Machine-learning estimates, not calculations

crystal	symmetry	case	functional	migration barrier [eV]
zinc-blende ZnS	-	migration of the Ru interstitial, q=+1	estimated HSE06	0.92
GaN	P63mc	Na migration by the vacancy mechanism, wurtzite, on Ga's site, paired with a vacancy of Ga, charge -5	ML-r2SCAN	2.23
corundum aluminium oxide	-	diffusion of Al-site Li via Al vacancies, q=-5	ML-estimated r2SCAN	2.2
fluorite-type calcium difluoride	-	diffusion of Ca-site Ta via Ca vacancies, q=+1	estimated r2SCAN	2.7
polar orthorhombic hafnium dioxide	-	migration of the N interstitial, q=-1	surrogate HSE06	1.11
zinc-blende cadmium(II) telluride	-	migration of the Sb interstitial, q=+1	ML-r2SCAN	0.58
ordered zinc-blende SiGe	-	migration of the P interstitial, q=0	surrogate r2SCAN	0.66
wurtzite aluminium nitride	-	migration of the C interstitial, q=0	ML-predicted r2SCAN	2.07
SiC	F-43m	Nb migration by the vacancy mechanism, 3C, on C's site, paired with a vacancy of C, charge -1	ML-predicted r2SCAN	5.1
bixbyite indium sesquioxide	-	migration of the Zr interstitial, q=+2	ML-estimated r2SCAN	1.81
zinc-blende indium(III) phosphide	-	migration of the N interstitial, q=-1	ML-r2SCAN	1.52
bcc molybdenum	-	diffusion of Mo-site Zn via Mo vacancies	surrogate r2SCAN	1.49
wurtzite beryllia	-	migration of the C interstitial, q=+4	surrogate r2SCAN	2.62
diamond-cubic elemental silicon	-	migration of the Br interstitial, q=-1	ML-estimated HSE06	1.21
hcp cobalt metal	-	diffusion of Co-site As via Co vacancies	ML-predicted r2SCAN	0.78
rhombohedral lanthanum aluminum oxide	-	migration of the N interstitial, q=+1	ML-HSE06	2.09
AlAs	F-43m	Sn migration by the interstitial mechanism, zinc-blende, charge 0	ML-r2SCAN	1.06
ZnTe	F-43m	Mo migration by the interstitial mechanism, zinc-blende, charge +4	ML-estimated r2SCAN	1.39
β-gallia	-	diffusion of Ga-site Sr via Ga vacancies, q=-4	surrogate r2SCAN	2.39
GaP	F-43m	Na migration by the interstitial mechanism, zinc-blende, charge +1	ML-HSE06	1.05
bixbyite yttrium(III) oxide	-	migration of the Cu interstitial, q=+2	surrogate r2SCAN	0.91
zinc-blende gallium(III) arsenide	-	migration of the Hf interstitial, q=+1	ML-r2SCAN	1.93
zinc-blende gallium(III) antimonide	-	migration of the Pt interstitial, q=0	ML-estimated HSE06	0.48
bulk 2H-tungsten disulphide	-	migration of the Si interstitial, q=-2	ML-HSE06	1.17
bcc niobium metal	-	diffusion of Nb-site Ga via Nb vacancies	estimated r2SCAN	1.02
NiSi2	Fm-3m	Cd migration by the vacancy mechanism, fluorite-type, on Si's site, paired with a vacancy of Si	ML-estimated r2SCAN	1.93
tetragonal stannous oxide	-	migration of the vanadium interstitial, q=+3	surrogate r2SCAN	0.95
ordered ferroelectric hafnium zirconate	-	migration of the Si interstitial, q=-2	estimated r2SCAN	0.99
cuprite dicopper oxide	-	migration of the C interstitial, q=-2	ML-predicted HSE06	1.36
diamond-cubic carbon	-	diffusion of C-site Se via C vacancies, q=-2	ML-estimated r2SCAN	8.6
α-quartz silicon dioxide	-	migration of the Nb interstitial, q=+5	ML-estimated r2SCAN	1.28
rhombohedral lithium metatantalate	-	migration of the Pd interstitial, q=+1	ML-predicted HSE06	1.36